Surrogate-model predictions (not calculations).

* PdAgAu$_{4}$ [C2/m]: ML-r²SCAN hyperbolic window width 0.000 eV
* YMgInGa [Pmmm]: ML-r²SCAN hyperbolic window width 0.000 eV
* Sr$_{6}$Y$_{9}$Ge$_{5}$Se$_{10}$ [P-42m]: ML-r²SCAN hyperbolic window width 0.027 eV
* Cu$_{2}$Mn$_{4}$AlSn [R-3m]: ML-r²SCAN hyperbolic window width 0.000 eV